Rough figures, taken from calculations and perturbed at random

Q: What does approximate HSE06 give for Al at a Hf site paired with Y in place of one Hf atom in monoclinic HfO2 (P21/c)?
A: The pair binding energy (Al_Hf(-1) + Y_Hf(-1) → Al_Hf–Y_Hf(-2)) is 0.29 eV.